ML estimates for materials that may not exist (not calculations):

| crystal | symmetry | system | functional | result |
|---|---|---|---|---|
| triclinic Ag3GeS2 | P1, no. 1 | - | ML-r²SCAN shifted to the HSE06 gap | direct absorption edge (α = 10 μm⁻¹) 2.03 eV |
| triclinic Ag3Bi5Te3P6Se18 | P-1, no. 2 | - | ML-r²SCAN shifted to the HSE06 gap | nc(589 nm) 4.11 |
| tetragonal CaTa4Mn5 | P4/mmm, no. 123 | - | ML-DFT-r2SCAN | longitudinal elastic wave velocity (vl) 4.35 km s⁻¹ |
| rhombohedral Ba2MgB6O12 | R-3, no. 148 | T = 300 K | ML-DFT-r2SCAN | heat capacity at constant volume (Cv) 2.13 MJ/(m³ K) |
| tetragonal Y4Sc6Al5B10 | P4/mmm, no. 123 | - | ML-DFT-r2SCAN | interband ε2 at 2 eV 17.1 |
| Ce5Ga3SiNi3Ir | I4mm | - | ML-DFT-r2SCAN | volume 20.3 Å3/atom |
| tetragonal ordered CrI1.5Cl0.5 | P4_2/n, no. 86 | - | ML-DFT-HSE06 | refractive index 2.09 |
| BiLaTe3 | R3c | - | ML-DFT-r2SCAN | binding energy E_pol of a hole polaron 18.7 meV |